Calculated results with some random noise added

{"formula": "bulk hexagonal BN", "case": "nearest-neighbor pair of Si at a B site and a Mg atom occupying a B site", "xc": "approximate HSE06", "energy lowering upon pairing, Mg_B(-1) + Si_B(+1) → Mg_B–Si_B(0) [eV]": 1.34}
{"formula": "silicon", "case": "interstitial F [-1]", "xc": "approximate r2SCAN", "kinetic barrier to long-range diffusion (in all three dimensions) [eV]": 0.16}
{"formula": "CdTe", "sg": "F-43m", "case": "Cl migration by the vacancy mechanism, zinc-blende, on Te's site, paired with a vacancy of Te, charge +3", "xc": "approximate r2SCAN", "remark": "The guest and the vacancy have formal charges of one sign, so they may repel, and be kept together only by the definition; The lowest form's or the saddle's largest moves, in the smaller cell and then in HSE06, add up to over 0.8 Å, so HSE06's value is less sure", "long-range migration barrier (in all three dimensions) [eV]": 0.99}
{"formula": "wurtzite GaN", "case": "substitutional Mg on the Ga site and interstitial F on neighbouring sites", "xc": "approximate HSE06", "remark": "Mg_Ga–F_i can rearrange into a lower defect; F_i can rearrange into a lower defect", "binding energy for all-neutral constituents [eV]": 1.94}
{"formula": "diamond-cubic Ge", "sg": "Fd-3m", "case": "Sn on Ge's site next to interstitial H", "xc": "approximate HSE06", "Fermi-level-dependent binding energy at the valence band's top [eV]": 0.15}
{"formula": "α-Al2O3", "case": "first-neighbour pair formed by Zn substituting for Al and the La-on-Al substitution", "xc": "approximate HSE06", "+1/0 ionization level above the VBM [eV]": 1.12}
{"formula": "polar orthorhombic HfO2", "case": "lanthanum at a hafnium site next to a Ta_Hf substitution", "xc": "approximate HSE06", "energy gain upon La_Hf(-1) + Ta_Hf(+1) → La_Hf–Ta_Hf(0) [eV]": 0.32}
{"formula": "C54 TiSi2", "case": "As_Si with a neighbouring V_Si", "xc": "approximate r2SCAN", "migration barrier (along [3 -1 0]) [eV]": 1.62}
{"formula": "Hf0.5Zr0.5O2 in hafnia's polar orthorhombic form, with Hf and Zr in alternate (001) planes", "case": "substitutional C on the O sublattice", "xc": "approximate HSE06", "remark": "the host may rearrange around C_O(+4)", "ε(+4/+3) above the valence band maximum [eV]": 2.99}
{"formula": "wurtzite AlN", "sg": "P63mc", "case": "vacancy on the Al sublattice directly beside one Sc atom in place of a host Al atom", "xc": "approximate HSE06", "remark": "Sc_Al–v_Al can rearrange into a lower defect; v_Al can rearrange into a lower defect", "energy released by the reaction Sc_Al(0) + v_Al(0) → Sc_Al–v_Al(0) [eV]": -0.01}
{"formula": "A-type La2O3", "case": "first-neighbour pair formed by the N_O substitutional defect and Si occupying one La site", "xc": "approximate HSE06", "thermodynamic +2/0 level above the valence band [eV]": 1.8}
{"formula": "ZB GaAs", "case": "Be_Ga-Ga_As pair", "xc": "approximate HSE06", "energy lowering upon pairing, Be_Ga(-1) + Ga_As(+1) + h⁺ → Be_Ga–Ga_As(+1) [eV]": 0.94}
{"formula": "zinc-blende ZnS", "sg": "F-43m", "case": "vacancy left by a missing S atom in the first coordination shell of a single S vacancy", "xc": "approximate HSE06", "neutral binding energy [eV]": 0.19}
{"formula": "beta-Ga2O3", "sg": "C2/m", "case": "Ge_Ga-Si_Ga pair", "xc": "approximate HSE06", "remark": "at or just beyond a band edge in HSE06", "transition level above valence band (+2/0) [eV]": 4.56}
{"formula": "3C-SiC", "sg": "F-43m", "case": "N on C's site next to a vacancy of C", "xc": "approximate HSE06", "ε(+2/+1) referenced to the valence band edge [eV]": 1.36}
{"formula": "2H-WSe2", "case": "vacancy on the Se sublattice with the W vacancy as its nearest neighbour", "xc": "approximate HSE06", "binding energy (attraction positive) for v_Se(0) + v_W(0) → v_Se–v_W(0) [eV]": 2.33}
{"formula": "monoclinic ZrO2", "case": "vacancy of O next to interstitial H", "xc": "approximate HSE06", "remark": "the atom fills the vacancy", "transition level above valence band (+1/0) [eV]": 4.98}
{"formula": "β-Si3N4", "sg": "P63/m", "case": "Hf substituting for Si directly beside the Hf_Si substitutional defect", "xc": "approximate HSE06", "ε(-1/-2) − E_V [eV]": 4.81}
{"formula": "low quartz (SiO2)", "case": "first-neighbour pair formed by an interstitial F atom and C occupying one O site", "xc": "approximate HSE06", "remark": "C_O–F_i(-3) can rearrange into a lower defect; C_O–F_i(-3) may not be converged; C_O–F_i can rearrange into a lower defect", "(-1/-3) level measured from the valence band maximum [eV]": 5.43}
{"formula": "litharge-type SnO", "case": "nearest-neighbor pair of Na on the Sn site and In replacing a Sn atom", "xc": "approximate HSE06", "binding energy of the -2 complex [eV]": -0.11}
{"formula": "alpha-quartz GeO2", "case": "P-on-Ge substitution adjacent to F substituting for O", "xc": "approximate HSE06", "remark": "F_O–P_Ge(0) has rearranged away from the named sites", "energy lowering upon pairing, F_O(-1) + P_Ge(+1) → F_O–P_Ge(0) [eV]": 0.36}
{"formula": "fcc Cu", "case": "Ga on Cu moving with a neighbouring V_Cu", "xc": "approximate r2SCAN", "kinetic barrier to long-range diffusion (in all three dimensions) [eV]": 0.77}
{"formula": "diamond", "case": "Mg on C's site", "xc": "approximate HSE06", "transition level above valence band (+1/0) [eV]": 1.76}
{"formula": "crystalline InGaZnO4, with Ga and Zn ordered in rows", "case": "interstitial F", "xc": "approximate HSE06", "remark": "F_i(+1) can rearrange into a lower defect; F_i can rearrange into a lower defect", "+1/0 level relative to the VBM [eV]": 0.48}